formula; space group; system; method; remark; result
SrHf2In6Fe18Sn12; P-3m1; -; ML-r2SCAN; -; ω_p 2.29 eV
CoPt₂O₈; P-1; -; ML-HSE06; -; predicted bandgap energy 0.29 eV
wolframite indium niobate (010)/orthorhombic AlInN₂(010) [wurtzite (10-10)] interface; -; -; ML-r2SCAN+rVV10 with HSE06 band edges; -; valence band offset ΔE_v (positive if lower in AlInN₂) -1.80 eV
tantalum silicon titanium oxide glass (Ta₀.₄₂Si₀.₃₉Ti₀.₁₉O₂.₂₁); -; -; ML-r2SCAN+rVV10; a learned potential made the glass; formation energy E_f -3.04 eV per atom
YF₃; Pnma; yttrium interstitial; ML-r2SCAN with HSE06 band edges; further charges may be stable; (+/0) CTL above the VBM 8.36 eV
ordered PbZr₀.₅Hf₀.₅O₃; R3m; vanadium dopant on a zirconium site; ML-HSE06; further charges may be stable; (+/0) CTL above the VBM 1.68 eV
rhenium(0001) bonded to dititanium nitride (110); -; -; ML-r2SCAN+rVV10; this method failed a lab check; work of separation W_sep 3.88 J/m²
VIn₇Ga₈Sb₁₆; I-42m; gallium vacancy migration, ion charge: 2, path: the easiest; ML-HSE06 on a learned potential's paths; -; migration energy barrier 1.70 eV
Zr2ScHf2Ge4; P21/c; -; ML-r2SCAN; -; bulk modulus B_0 128 GPa
amorphous Ge41Te59; -; -; ML-r2SCAN+D3; a learned potential made the glass; energy of formation 0.05 eV per atom
Mg₃AsN; Imma; evaluated at temperature T = 300 K; ML-r2SCAN; -; κ_lat without phonon-isotope scattering 6.0 W/m-K
Y12V4SnGeSe6; P3m1; -; ML-r2SCAN+rVV10; -; ΔE_f -1.16 eV per atom
Zn3Cd2Ga3Fe3O14; P63; at 300 K; ML-r2SCAN; -; κ_lat without phonon-isotope scattering 7.1 W/m-K
2L-SnBr₄; -; -; ML-r2SCAN+rVV10; this method failed a lab check; ideal work of separation 0.180 J/m²
ordered YGa₀.₅Al₁.₅; Fmmm; -; ML-r2SCAN; -; ω_p 4.30 eV
CdInF₅; C2/c; (110)-oriented surface; ML-r2SCAN; -; ionization energy 9.27 eV
RbTi₂(NbO₄)₃; R-3c; evaluated at temperature T = 300 K; ML-r2SCAN; -; κ_lat without phonon-isotope scattering 1.51 W/m-K
MoSeS; R3m; Br on Se's site, in the growth that favours it most; ML-r2SCAN+rVV10 with HSE06 band edges; further charges may be stable; E_form (E_F at midgap) 1.12 eV
Be₃N₂; Pn-3m; -; ML-HSE06; -; predicted bandgap energy 4.19 eV
K2PtO2; Immm; temperature: 300; ML-r2SCAN; -; Tr(κ_L)/3 of the isotopically pure material at 300 K (BTE, r2SCAN functional) 9.6 W/m-K
tetragonal Mg₂TiO₄; -; nitrogen dopant on an oxygen site; ML-r2SCAN with HSE06 band edges; further charges may be stable; (0/-) CTL above the VBM 2.07 eV
Ti₃Fe₂AuBP₂; P2/m; (110)-oriented surface; ML-BEEF-vdW, on RPBE's structures; -; COOH adsorption energy (BEEF-vdW) -1.65 eV
amorphous Sb13Se87; -; -; an ML model of a learned potential; -; mass per unit volume 4.49 g/cc
amorphous Sb14Si10Te66Se10; -; -; ML-r2SCAN+rVV10; a learned potential made the glass; density (d) 5.28 g/cc
SiTe₂; Ibam; (010)-oriented surface, from the bulk band edges; ML-r2SCAN+rVV10; -; ionization energy 5.16 eV
triclinic CaGe₂O₅(010)/kesterite Cu₂ZnGeTe₄(001) interface; -; -; ML-r2SCAN+rVV10 with HSE06 band edges; -; valence band offset ΔE_v (positive if lower in Cu₂ZnGeTe₄) -3.64 eV
ordered In₀.₂Al₀.₈Sb; R3m; single Al ↔ In site swap, charge: 0; ML-r2SCAN+rVV10; -; energy required to interchange two atoms on nearby lattice sites -0.16 eV
Ni₂BiS; P-6m2; (10-10)-oriented surface; ML-r2SCAN; -; work function Φ 4.51 eV
LiLu2BiO6; P21/c; -; ML-r2SCAN; -; modulus of rigidity (G) 58 GPa
Ti₃Be₆N₈; Fd-3m; -; ML-r2SCAN; -; high-frequency relative permittivity 7.96
C₁₈H₁₀Hg₈CaF₄N₂S₂; P-1; -; ML-r2SCAN+rVV10; -; hole eff. mass 2.09 m_e
In₀.₆₈₇₅Al₀.₃₁₂₅As₀.₈₁₂₅P₀.₁₈₇₅/aluminum phosphide on GaP(110); -; -; ML-HSE06 + spin-orbit coupling; this method failed a lab check; valence band offset ΔE_v (positive if lower in AlP) 1.33 eV